Ba3 Mn1 N4 (space group Pbca) by ML-r2SCAN meta-GGA → density of electronic states at ε_F 0.344 per eV per atom
B2 Ir3 (space group R-3c) by ML-r2SCAN meta-GGA → density of electronic states at ε_F 0.473 per eV per atom
Ni1 Si2 Sr1 Zn2 (space group Imma) by ML-r2SCAN meta-GGA → density of electronic states at ε_F 0.338 per eV per atom
NbPd6Ga (space group P4/mmm) by ML-r2SCAN meta-GGA → density of electronic states at ε_F 0.178 per eV per atom
N1 Nb12 Zr2 (space group P4mm) by ML-r2SCAN meta-GGA → density of electronic states at ε_F 1.16 per eV per atom
Ni1 Pt3 Sb4 Sr2 (space group P-4m2) by ML-r2SCAN meta-GGA → density of electronic states at ε_F 0.499 per eV per atom
As1 Ru6 V5 (space group Cmmm) by ML-r2SCAN meta-GGA → density of electronic states at ε_F 0.78 per eV per atom
Ge1 Ir4 Si3 Y2 (space group P4mm) by ML-r2SCAN meta-GGA → density of electronic states at ε_F 0.338 per eV per atom
Ir1 Ni2 P4 Rh3 (space group P-4m2) by ML-r2SCAN meta-GGA → density of electronic states at ε_F 0.363 per eV per atom
As4 Sc7 Te3 Y1 (space group P-3) by ML-r2SCAN meta-GGA → density of electronic states at ε_F 0.466 per eV per atom
CaNiAgGa2 (space group P4/nmm) by ML-r2SCAN meta-GGA → density of electronic states at ε_F 0.485 per eV per atom
Rh2 Sn4 Zn1 (space group Pc) by ML-r2SCAN meta-GGA → density of electronic states at ε_F 0.363 per eV per atom
Sc3CBi (space group Cmcm) by ML-r2SCAN meta-GGA → density of electronic states at ε_F 0.627 per eV per atom
Ag5Ga3 (space group P1) by ML-r2SCAN meta-GGA → density of electronic states at ε_F 0.270 per eV per atom
ScV12FeGe12 (space group P6/mmm) by ML-r2SCAN meta-GGA → density of electronic states at ε_F 0.435 per eV per atom
Au2 Ga3 Ti3 (space group P-62m) by ML-r2SCAN meta-GGA → density of electronic states at ε_F 0.531 per eV per atom
MgTa4Se8 (space group P63/mmc) by ML-r2SCAN meta-GGA → density of electronic states at ε_F 0.373 per eV per atom
Sn4Pt9Au5 (space group P4/mmm) by ML-r2SCAN meta-GGA → density of electronic states at ε_F 0.321 per eV per atom
Y3ScGa2 (space group Cmmm) by ML-r2SCAN meta-GGA → density of electronic states at ε_F 0.74 per eV per atom
Ag1 Nb2 Se4 (space group P3m1) by ML-r²SCAN+rVV10 → density of electronic states at ε_F 0.437 per eV per atom
As2 Ba1 Te1 Zr2 (space group P4/mmm) by ML-r2SCAN meta-GGA → density of electronic states at ε_F 0.398 per eV per atom
Cu6 Pt5 (space group C2/m) by ML-r2SCAN meta-GGA → density of electronic states at ε_F 0.510 per eV per atom
SmGa (space group Pm-3m) by ML-r2SCAN meta-GGA → density of electronic states at ε_F 0.358 per eV per atom
Y2ZnSb (space group Cmcm) by ML-r²SCAN+rVV10 → density of electronic states at ε_F 0.560 per eV per atom